Estimates, from a fitted model

Actually the ML-estimated band gap of Fe2S0.09O2.91 is 2.00 electron-volts.